Neural-network predictions for real and hypothetical materials (not calculations):

When Al0.0625Ga0.9375As0.5625Sb0.4375/InxGa1−xP (x = 0.3125), pseudomorphic on Zn0.25Mg0.75S(110) is calculated with ML-HSE06 with spin–orbit coupling (remark: this method failed a lab check), the electron barrier from the first layer into the second is 0.22 eV.